Estimated by a model fitted to DFT

1. Al2O3 (space group C2/m), vacancy-assisted Te on O sites (with V_O), q = 0, θ-phase: surrogate HSE06 rate-limiting migration barrier 4.2 eV
2. Hf0.5Zr0.5O2 in hafnia's polar orthorhombic form, with Hf and Zr in alternate (001) planes, single Lu atom replacing Zr with Mn at a site normally held by Zr as its nearest neighbour: ML-predicted HSE06 stabilization energy of the pair in Lu_Zr(-1) + Mn_Zr(-1) → Lu_Zr–Mn_Zr(-2) -0.04 eV
3. GaN (space group P63mc), +1 state of mobile interstitial I, wurtzite: ML-r2SCAN kinetic barrier to long-range diffusion 1.14 eV
4. ferroelectric orthorhombic HfO2, one Co atom in an interstitial position as a nearest neighbour of C at a site normally held by Hf: ML-HSE06 binding energy at E_F = mid-gap 1.76 eV
5. c-BN, complex of Ga on the B sublattice and the Lu_B substitutional defect at nearest-neighbour separation: ML-estimated HSE06 charge-conserving binding energy for Ga_B(0) + Lu_B(+1) → Ga_B–Lu_B(+1) 0.19 eV
6. 3C-SiC, B on C's site next to P on C's site: ML-predicted HSE06 (remark: shallow levels aren't counted) thermodynamic +1/0 level above the valence band 0.43 eV
7. rutile TiO2 (space group P42/mnm), As on Ti's site next to Cl on O's site: ML-predicted HSE06 binding energy (Fermi level at mid-gap) 0.25 eV
8. c-Si, Ag_Si-Ba_Si pair: ML-estimated HSE06 Fermi-level-dependent binding energy at mid-gap 2.31 eV
9. 2H-WSe2, Be_W substitutional defect paired with Br at a site normally held by Se at nearest-neighbour distance: ML-estimated HSE06 (remark: shallow levels aren't counted) transition level for 0/-1 relative to the VBM 0.24 eV
10. wurtzite AlN, Ga_Al-Sr_Al pair: surrogate HSE06 (remark: shallow levels aren't counted) 0/-1 charge-state transition energy above the VBM 1.28 eV
11. cuprite Cu2O, Be_Cu-Fe_Cu complex: ML-estimated HSE06 (remark: shallow levels aren't counted) ε(+1/0) referenced to the valence band edge 1.36 eV
12. β-Ga2O3, B substituting for Ga in the first coordination shell of C substituting for O: surrogate HSE06 binding energy of the pair in charge state +4 1.54 eV
13. BAs (space group F-43m), interstitial O [-2], zinc-blende: ML-estimated r2SCAN migration enthalpy 1.74 eV
14. cubic InP (space group F-43m), complex of Mg in place of one In atom and a Cl atom at an interstitial site: ML-HSE06 binding energy for all-neutral constituents 1.74 eV
15. β-Si3N4, complex of a B atom occupying a Si site and Se on the N site: ML-predicted HSE06 binding energy (positive if they attract) (Fermi level at the conduction band's bottom) 0.19 eV
16. rhombohedral LaAlO3, nearest-neighbour configuration of Cu on the Al sublattice and one Mg atom in place of a host La atom: estimated HSE06 (remark: shallow levels aren't counted) transition level above valence band (+2/+1) 0.13 eV